# Approximate values from a learned model for materials that may not exist

Ge₃S₂ in I4/mmm, No. 139 was studied in ML-r2SCAN+D4, where its modulus of rigidity (G) equals 35.1 GPa.
A neutral O-site vacancy in CaZn₃O₄ in Pmn2₁, No. 31 (O-rich) was studied in ML-r2SCAN0, where its E_form equals 4.41 eV.
Within ML-r2SCAN, a neutral Si-site vacancy in Hf₄Si₃ in R3m, No. 160 (Si-rich) is found to have an E_form of 3.19 eV.
MgAl₂Si₃₄C₃₆ in Cm, No. 8 was studied in ML-r2SCAN, where its modulus of rigidity (G) equals 192 GPa.
Within ML-r2SCAN, non-crystalline Ag₃₈La₂₁Sb₁₁Te₃₀ (remark: a learned potential made the glass) is found to have an ε(0) of 23.2.
Within ML-r2SCAN, the (010) surface of Mn2Si in Pnma is found to have a work function of 4.44 eV.
As₂S₅ in P2₁/c, No. 14 was studied in ML-HSE06, where its predicted band gap equals 2.78 eV.
β-Ga₁.₅Al₀.₅O₃/β-Al₁.₂₅In₀.₂₅Ga₀.₅O₃ on a (−201) β-Al₀.₂₅Ga₁.₇₅O₃ substrate was studied in an ML model of a dielectric-dependent hybrid + spin-orbit coupling (remark: this method failed a lab check), where its VBM of β-Al₀.₅Ga₁.₅O₃ relative to β-Al₁.₂₅In₀.₂₅Ga₀.₅O₃ equals 0.07 eV.